Rough figures, taken from calculations and perturbed at random

polar orthorhombic HfO2, Y on the Hf site beside Ta in place of one Hf atom / approximate HSE06 / charge-neutral pair binding energy: 4.61 eV